{"compound": "melt-quenched amorphous 37In2O3–43.8GeO2–19.2ZnO (mol%)", "method": "ML-r²SCAN", "remark": "a learned potential made the glass", "dielectric constant κ (static)": 13.3}
{"compound": "melt-quenched amorphous 81.8HfO2–13.6B2O3–4.5MgO (mol%)", "method": "ML-r²SCAN", "remark": "a learned potential made the glass", "dielectric constant κ (static)": 15.3}
{"compound": "amorphous B42Sn26Zr22Ba10 oxide", "method": "ML-r²SCAN", "remark": "a learned potential made the glass", "dielectric constant κ (static)": 11.4}
{"compound": "melt-quenched amorphous As37Sb17Se46", "method": "ML-r²SCAN", "remark": "a learned potential made the glass", "dielectric constant κ (static)": 17.0}